# Approximate values from a learned model for possibly hypothetical materials (not first-principles results)

Q: What does ML-DFT (PBEsol) give for the (100) surface of HfPtLa [Pnma]?
A: The surface energy is 1.3 J/m2.

Task: estimate the ML-r2SCAN meta-GGA result for amorphous Fe₇₉Ta₈P₇Si₆ (remark: a learned potential made the glass).
Answer: density (d) 8.4 g/cm3

Task: estimate the ML-r2SCAN meta-GGA result for VPt on ZnO(10-10).
Answer: interfacial energy σ 0.6 J/m2

Task: estimate the ML-r2SCAN+rVV10 with HSE06 band edges result for a Mg substitutional on Na in Na₂AuSb [Cmcm] (growth conditions most conducive to defect formation) (remark: further charges may be stable).
Answer: ΔH_f (E_F = E_VBM + E_g/2) 0.4 eV

Q: What does an ML model of a dielectric-dependent hybrid + SOC give for the β-In₀.₅Al₁.₅O₃/β-Al₁.₂₅In₀.₅Ga₀.₂₅O₃ interface, strained to β-AlIn₀.₂₅Ga₀.₇₅O₃ (2̄01) (remark: this method failed a lab check)?
A: The conduction-band edge of β-Al₁.₂₅In₀.₅Ga₀.₂₅O₃ above that of β-Al₁.₅In₀.₅O₃ is -0.4 eV.

Task: estimate the ML-r2SCAN meta-GGA result for a (102̄)-oriented BaY₄Si₅O₁₇ surface [P2₁/m].
Answer: surface energy 1.1 J/m2

Task: estimate the ML-r2SCAN+rVV10 result for NaSmZnTe₃ [Cc].
Answer: bulk modulus K 30 GPa

Task: estimate the ML-r2SCAN meta-GGA result for a (101̄0)-oriented Zr₅SiSb₃ surface [P6₃/mcm].
Answer: vacuum work function 4.1 eV

Task: estimate the ML-r2SCAN meta-GGA result for CsSbSe₂ [P1̄].
Answer: predicted energy gap 1.9 eV

Task: estimate the ML-r2SCAN meta-GGA result for the (110) surface of CoPtZnAl [F-43m].
Answer: surface energy 1.7 J/m2

Q: What does ML-r2SCAN+rVV10 give for YIn₃Te₄ [R3̄m]?
A: The modulus of rigidity is 19 GPa.

Task: estimate the ML-r2SCAN+rVV10 with HSE06 band edges result for a Br substitutional on Se in barium hexaselenohypodiphosphate [P2₁/c] (remark: further charges may be stable).
Answer: (1+/0) donor level above the valence band 1.5 eV